Properties predicted by machine learning (not calculations):

Within ML-HSE06, RaSn2O3 in Cmcm is found to have an optical permittivity ε_opt of 5.2. C6H16BrN in P21, No. 4 was studied in ML-r2SCAN, where its optical permittivity ε_opt equals 2.5.